Predictions of a model fitted to DFT for known or invented materials

P63/mmc BN(0001) on I-42d CuInTe2(110); ML-r2SCAN+rVV10 with HSE06 band edges; valence-band edge of the film above that of the substrate: -1.87 eV
P-1 Bi4O7(010) on P-3m1 TiS2(0001); ML-r2SCAN+rVV10 with HSE06 band edges; valence-band edge of the film above that of the substrate: -0.25 eV